## SrNb2O3(PO4)2 in R-3m, no. 166, (0001) face, from the bulk band edges
ML-DFT-r2SCAN results
valence band maximum below the vacuum level: 5.6 eV

## C4O2N10 in P212121, (102) surface, from the bulk band edges
ML-DFT-r2SCAN results
valence band maximum below the vacuum level: 7.4 eV

## C12H12Br3Ba2Sn in P-1, (110) surface, from the bulk band edges
ML-DFT-HSE06 results
valence band maximum below the vacuum level: 5.5 eV

## BaSbF5 in Pbcm, no. 57, (010) face, from the bulk band edges
ML-DFT-r2SCAN results
valence band maximum below the vacuum level: 7.2 eV

## MnUF6·3H2O in C2/c, no. 15, (112) face, from the bulk band edges
ML-DFT-HSE06 results
valence band maximum below the vacuum level: 6.7 eV

## Si30Sn7Ru3S3 in P21/c, (010) surface, from the bulk band edges
ML-DFT-HSE06 results
valence band maximum below the vacuum level: 4.8 eV

## C13H10N4S in C2/c, (100) surface, from the bulk band edges
ML-DFT-r2SCAN results
valence band maximum below the vacuum level: 5.0 eV

## Cs3MgH5 in I4/mcm, no. 140, (110) face, from the bulk band edges
ML-DFT-HSE06 results
valence band maximum below the vacuum level: 3.8 eV